Machine-learning estimates for real and hypothetical materials (not first-principles results):

Task: estimate the ML-r²SCAN result for monoclinic SrAlF5 in P21/c.
Answer: effective hole mass 16.0 mₑ

Q: What does ML-r²SCAN give for the (11-1) surface of Sr2SiPb5S2O7 in P1 (from the bulk band edges)?
A: The ionization energy is 4.70 eV.